compound & space group & theory & result \\
\hline
triclinic BaAl$_2$SnSe$_6$ & P1, #1 & ML-r2SCANh & total (electronic + ionic) dielectric constant 13.0 \\
Pt3AuHgIn & C2/m & ML-r2SCAN & ħω_p 5.90 eV \\
orthorhombic RaMn$_2$O$_4$ & Pbcn, #60 & ML-r2SCAN+U & bulk modulus 83 GPa \\
monoclinic Cu$_2$Ga$_2$TeS$_3$ & C2, #5 & ML-r2SCAN & α$_V$/3 at 300 K 9.8 ×10⁻⁶ K⁻¹ \\